Estimates for ideal, clean interfaces

formula	theory	remark	work per unit area to separate the interface into two free surfaces [J m⁻²]
Fm-3m Cu(111) on P63/mmc Sc2O2S(0001)	ML-estimated r²SCAN+rVV10	this method failed a lab check: work of separation	0.86
RbSmS2(0001)/NiBr2(0001) interface	ML-estimated r²SCAN+rVV10	-	0.2